# Learned estimates of DFT results for known or invented materials

crystal  functional  interface energy per unit area [J/m^2]
BeTe(001) with an AuIn2 overlayer  ML-DFT (r2SCAN)  0.5